Surrogate-model predictions

formula & space group & system & theory & remark & result \\
\hline
α-Al2O3 & - & Si on O's site next to Zr on Al's site & ML-predicted HSE06 & shallow levels aren't counted & -1/-2 ionization level above the VBM 7.21 eV \\
litharge-type SnO & - & Na at a site normally held by Sn directly beside As at a site normally held by O & surrogate HSE06 & shallow levels aren't counted & 0/-1 level relative to the VBM 0.37 eV \\
monoclinic ZrO2 & - & 0 state of diffusing Se interstitials & surrogate HSE06 & - & migration barrier 1.96 eV \\
germanium & - & complex of As in place of one Ge atom and an extra, interstitial Mn atom & surrogate HSE06 & - & binding energy with the Fermi level at the valence band's top -0.41 eV \\
wurtzite GaN & - & Na_Ga-Si_Ga complex & ML-HSE06 & - & binding energy (Fermi level at the conduction band's bottom) 1.12 eV \\
HfZrO4 & Pc & Sc-on-Hf substitution directly beside an extra F atom between lattice sites, an ordered alloy & ML-estimated HSE06 & - & binding energy associated with Sc_Hf(-1) + F_i(-1) → Sc_Hf–F_i(-2) 0.03 eV \\
alpha-quartz SiO2 & P3221 & carbon interstitial beside a magnesium atom occupying a silicon site & estimated HSE06 & - & energy lowering upon pairing, Mg_Si(-1) + C_i(+1) → Mg_Si–C_i(0) 3.95 eV \\
rutile TiO2 & P42/mnm & 1NN complex of a single Na atom replacing Ti with one N atom in an interstitial position & ML-predicted HSE06 & shallow levels aren't counted & transition level below conduction band (+1/0) 2.58 eV \\
monoclinic HfO2 & - & nearest-neighbor pair of iron replacing a hafnium atom and carbon in place of one oxygen atom & surrogate HSE06 & shallow levels aren't counted & +1/0 level relative to the VBM 3.37 eV \\
4H-SiC & - & Cl_C-N_i complex & surrogate HSE06 & - & fixed-charge binding energy (q = -1) 1.36 eV \\
diamond cubic Si & Fd-3m & Ag-on-Si substitution paired with F at an interstitial site at nearest-neighbour distance & estimated HSE06 & - & binding energy in the neutral charge state 1.47 eV \\
hexagonal La2O3 & - & B on La's site next to F on O's site & ML-estimated HSE06 & shallow levels aren't counted & -1/-3 thermodynamic level (from VBM) 4.93 eV \\